Estimates for ideal, clean interfaces

Compound & Functional & Remark & Work of separation [J/m^2] \\
\hline
Ir(001) coating on WSi$_2$(101) & ML-predicted r2SCAN+rVV10 & this method has passed no lab check, and failed one on pairs that react & 5.07 \\
Nb$_2$C(100)/NaYS$_2$(10$\bar{1}$4) interface & ML-predicted r2SCAN+rVV10 & this method failed a lab check: work of separation & 1.31 \\
TiTe$_2$(0001)/cubic GaN(100) interface & ML-predicted r2SCAN+rVV10 & this method failed a lab check: work of separation & 0.65 \\
Ag(111)/Fe$_2$B(101) interface & ML-predicted r2SCAN+rVV10 & - & 2.36 \\
MgB$_2$(10$\bar{1}$1)/KDyS$_2$(10$\bar{1}$4) interface & ML-predicted r2SCAN+rVV10 & this method failed a lab check: work of separation & 0.98 \\
Sc$_2$Te$_3$(001)/Cu$_3$NbSe$_4$(110) interface & ML-predicted r2SCAN+rVV10 & - & 0.78 \\
ZrS(001)/HfB$_2$(11$\bar{2}$0) interface & ML-predicted r2SCAN+rVV10 & - & 2.37 \\
CoSi$_2$(111)/Mo(100) interface & ML-predicted r2SCAN+rVV10 & - & 4.79 \\
YbIn(110)/monoclinic MoO$_2$(100) interface & ML-predicted r2SCAN+rVV10 & - & 2.04 \\
Na$_3$As(0001)/TiPtGe(100) interface & ML-predicted r2SCAN+rVV10 & - & 1.13 \\
Pm-3m TbMg(100) on P21/c Co2Al9(001) & ML-predicted r2SCAN+rVV10 & - & 2.93 \\
Fm-3m ZrB12(111) on Fd-3m TiW(100) [bcc (100)] & ML-predicted r2SCAN+rVV10 & - & 5.59 \\
LaH$_2$(111)/NiGe(001) interface & ML-predicted r2SCAN+rVV10 & - & 1.97 \\
Ni(111)/Gd$_2$BiO$_2$(103) interface & ML-predicted r2SCAN+rVV10 & - & 2.07 \\
TbAs(100)/HgIn(01$\bar{1}$2) interface & ML-predicted r2SCAN+rVV10 & - & 0.97 \\
Pt$_2$Si(101)/AlB$_2$(10$\bar{1}$1) interface & ML-predicted r2SCAN+rVV10 & - & 2.52 \\
MgRh$_2$O$_4$(100)/SrO(100) interface & ML-predicted r2SCAN+rVV10 & - & 1.57 \\
Bi$_2$GeO$_5$(100)/MnSe(100) interface & ML-predicted r2SCAN+rVV10 & - & 1.21 \\
CoAl(110) coating on β-gallia-structured Ga$_2$O$_3$(010) & ML-predicted r2SCAN+rVV10 & this method failed a lab check: a work of adhesion's change between two substrates & 2.61 \\
Im-3m Mo(110) on Fd-3m HfMo2(100) & ML-predicted r2SCAN+rVV10 & - & 5.17 \\
ErAs(100)/PaIr$_3$(100) interface & ML-predicted r2SCAN+rVV10 & - & 3.57 \\
Hf(10$\bar{1}$1)/Ti$_2$GaN(0001) interface & ML-predicted r2SCAN+rVV10 & - & 4.15 \\
PdCu$_3$(110)/InF$_3$(0001) interface & ML-predicted r2SCAN+rVV10 & this method failed a lab check: work of separation & 0.89 \\
LuPd(100)/La$_2$BiO$_2$(101) interface & ML-predicted r2SCAN+rVV10 & - & 2.22 \\